Machine-learned estimates follow: all values approximate what the named method would give, and none is a calculation or measurement. Some random noise has been added.

In the estimated DFT-r2SCAN description of the hydrogen interstitial in the interfacial region of amorphous TaYO4/Si(001) (remark: an idealized interface; a learned potential made the glass), the energy of segregation (dopant at the optimal interface site minus dopant in the semiconductor) is -0.3 eV.
Going by estimated DFT-r2SCAN, the segregation energy per atom (most stable interface position minus a position inside the semiconductor) for a single titanium interstitial at the La2Ni3 (relaxed from COD 1540869)/Si(110) interface (remark: an idealized interface) should be -2.0 eV.
In this work, the segregation energy per dopant atom for the manganese interstitial at the Ge(111) face beneath a layer of CoSi2 (fluorite type) (remark: an idealized interface) at the estimated DFT-r2SCAN level is -3.22 eV.
The entry for silver at an interstitial site at the boundary between Si(111) and a film of Ca (fcc) (remark: an idealized interface) records the estimated DFT-r2SCAN energy of segregation (dopant at the optimal interface site minus dopant in the semiconductor) as -3.0 eV.
At the estimated DFT-r2SCAN level, the segregation energy (dopant energy at the best interface site minus that inside the semiconductor) for sodium at an interstitial site at the plane of contact between amorphous CaO and Si(001) (remark: an idealized interface; a learned potential made the glass) is -2.3 eV.
In this work, the best-site segregation energy (interface minus semiconductor interior) for the Ni3Sn4 (relaxed from COD 2106093)/Si(111) interface with a single nitrogen interstitial (remark: an idealized interface) at the estimated DFT-r2SCAN level is -1.6 eV.
Estimated DFT-r2SCAN | gallium on the Ge sublattice at the plane of contact between amorphous SiO2 and Ge(001) (remark: an idealized interface; a learned potential made the glass) | dopant segregation energy | about -0.5 eV
In the case of Yb3Ge5 on Si(111) with zirconium at an interstitial site at the interface (remark: an idealized interface), the dopant segregation energy from estimated DFT-r2SCAN is about -0.6 eV.
